Surrogate-model predictions

compound, space group, case, theory, remark, result
hexagonal gallium(III) nitride, -, P–Ga complex (P_Ga–Ga_i), estimated HSE06, shallow levels aren't counted, (+1/+3) level's depth below the conduction band minimum 1.21 eV
zincblende zinc(II) sulfide, -, K–N complex (K_i–N_i), estimated HSE06, shallow levels aren't counted, (+1/+2) level's depth below the conduction band minimum 3 eV
α-quartz silicon dioxide, -, Ge–Cr complex (Ge_Si–Cr_i), surrogate HSE06, shallow levels aren't counted, (-2/-1) level's depth below the conduction band minimum 0.41 eV
alpha-aluminium oxide, R-3c, Li–Si complex (Li_Al–Si_Al), ML-HSE06, shallow levels aren't counted, (-3/-1) level's depth below the conduction band minimum 0.34 eV
hafnium dioxide, Pca21, Ta–W complex (Ta_Hf–W_Hf), ML-predicted HSE06, shallow levels aren't counted, (-4/-3) level's depth below the conduction band minimum 0.63 eV
C-type yttrium(III) oxide, -, Hf–Te complex (Hf_Y–Te_O), ML-estimated HSE06, shallow levels aren't counted, (+1/+3) level's depth below the conduction band minimum 4.29 eV
3C-silicon carbide, F-43m, Cl–Zn complex (Cl_C–Zn_Si), ML-estimated HSE06, shallow levels aren't counted, (0/+1) level's depth below the conduction band minimum 0.25 eV
bixbyite In2O3, Ia-3, Te on O's site next to interstitial Mn, ML-estimated HSE06, shallow levels aren't counted, (+7/+8) level's depth below the conduction band minimum 2.52 eV
hafnon (hafnium orthosilicate), -, In–Zn complex (In_Si–Zn_Hf), ML-HSE06, shallow levels aren't counted, (-3/-2) level's depth below the conduction band minimum 5.15 eV
zincite (zinc(II) oxide), -, vacancy–Fe complex (V_Zn–Fe_i), surrogate HSE06, shallow levels aren't counted, (0/+1) level's depth below the conduction band minimum 1.57 eV
zirconium orthosilicate, I41/amd, Ca–Mg complex (Ca_Zr–Mg_Zr), ML-HSE06, shallow levels aren't counted, (0/+1) level's depth below the conduction band minimum 6.12 eV
zinc-blende SiGe, F-43m, "Au on Ge's site next to interstitial H, an ordered alloy", ML-HSE06, shallow levels aren't counted, (-2/-1) level's depth below the conduction band minimum 0.26 eV
zinc-blende GaP, F-43m, Cl on P's site next to a vacancy of P, ML-HSE06, shallow levels aren't counted, (0/+1) level's depth below the conduction band minimum 0.84 eV